ML-HSE gives Ga1 O6 Y3(21-34) in R-3 (from the bulk band edges) an ionization energy of 6.24 eV.
ML-r²SCAN predicts that C$_6$H$_{10}$O$_3$(100) in P-1 (from the bulk band edges) has an ionization energy of 6.11 eV.
ML-HSE predicts that Ca2 P2 Sr1(01-12) in P-3m1 (from the bulk band edges) has an ionization energy of 3.93 eV.
ML-HSE predicts that Al2 O5 Si1(110) in Cmc2$_1$ (from the bulk band edges) has an ionization energy of 9.03 eV.
ML-r2SCAN+rVV10 predicts that Gd1 Li1 P2 S6(101) in P-1 (from the bulk band edges) has an ionization energy of 6.28 eV.
ML-HSE gives sulphur tetrafluoride(100) in P2$_1$2$_1$2$_1$ (from the bulk band edges) an ionization energy of 9.30 eV.
ML-HSE predicts that As1 Na1 Zn1(10-10) in P6$_3$/mmc (from the bulk band edges) has an ionization energy of 3.41 eV.
ML-HSE predicts that Mg30 Se32 Sn1(211) in Pm-3m (from the bulk band edges) has an ionization energy of 5.81 eV.
ML-HSE gives Mg2 O1 S1(101) in I-42d (from the bulk band edges) an ionization energy of 6.64 eV.
ML-r²SCAN predicts that B1 Li2 Na1 O3(100) in Pmmn (from the bulk band edges) has an ionization energy of 5.25 eV.
ML-HSE predicts that tin niobate(210) in Pnma (from the bulk band edges) has an ionization energy of 6.68 eV.
ML-HSE gives Cl6 Na1 V1(11-1) in C2/c (from the bulk band edges) an ionization energy of 8.23 eV.
ML-r2SCAN+rVV10 gives Ag1 Au1 Cu2 Se2(170) in Cmcm (from the bulk band edges) an ionization energy of 5.23 eV.
ML-r²SCAN gives Ca1 F6 Pb2(001) in Immm (from the bulk band edges) an ionization energy of 6.59 eV.
ML-HSE gives samarium hydroxysulfate(1-10) in P1 (from the bulk band edges) (remark: 4f levels left out) an ionization energy of 8.47 eV.
ML-r²SCAN predicts that beryllium telluride(0001) in R-3m (from the bulk band edges) has an ionization energy of 5.33 eV.
ML-r²SCAN gives K4 O12 Pb1 U3(211) in Im-3m (from the bulk band edges) an ionization energy of 5.02 eV.
ML-HSE predicts that the (010) surface of RbBi2Br7 in P-1 (from the bulk band edges) has an ionization energy of 7.27 eV.
ML-r2SCAN+rVV10 gives C$_{10}$H$_{16}$ClNO$_4$(10-1) in P2$_1$/m (from the bulk band edges) an ionization energy of 5.91 eV.
ML-HSE predicts that As2 Dy1 Na3 S8(010) in C2/c (from the bulk band edges) (remark: 4f levels left out) has an ionization energy of 5.86 eV.
ML-r2SCAN+U gives Ge1 O6 Sn1 Sr2 Tl2(10-11) in P-31m (from the bulk band edges) an ionization energy of 4.26 eV.
ML-HSE gives Cu2 F7 Rb3(001) in I4/mmm (from the bulk band edges) an ionization energy of 5.26 eV.
ML-r²SCAN predicts that Fe2 S4 Sr1(001) in P2$_1$/c (from the bulk band edges) has an ionization energy of 5.68 eV.
ML-HSE predicts that Nb1 O5 Tl2(113) in C2/m (from the bulk band edges) has an ionization energy of 7.02 eV.
ML-r²SCAN predicts that As1 In1 Te3(20-1) in C2/m (from the bulk band edges) has an ionization energy of 5.06 eV.
ML-r²SCAN predicts that Ca4 O1 P1 Sb1(110) in I4mm (from the bulk band edges) has an ionization energy of 2.52 eV.
ML-r²SCAN gives K2 O3 S1 W1(001) in C2/m (from the bulk band edges) an ionization energy of 6.08 eV.
ML-r²SCAN predicts that the (100) surface of Ga2Se3 in Imm2 (from the bulk band edges) has an ionization energy of 5.78 eV.
ML-HSE predicts that Cs4 La1 O11 Rh1 Te2(110) in C2/m (from the bulk band edges) has an ionization energy of 3.93 eV.
ML-HSE predicts that the (101) surface of Sr2YNbO6 in P21/c (from the bulk band edges) has an ionization energy of 5.70 eV.
ML-r²SCAN gives the (100) surface of BaB4O7 in Pmn21 (from the bulk band edges) an ionization energy of 5.59 eV.
ML-HSE predicts that the (10-10) surface of Mn2Fe(CN)6 in P-31m (from the bulk band edges) has an ionization energy of 6.96 eV.